Estimates from a network trained on simulations for possibly hypothetical materials (not first-principles results).

compound & symmetry & theory & optical reflectivity R at 650 nm [%] \\
\hline
Au2LaNi & #63 & ML-r2SCAN meta-GGA & 54.4 \\
Mg2PdAl & P4/mmm & ML-r2SCAN meta-GGA & 78.7 \\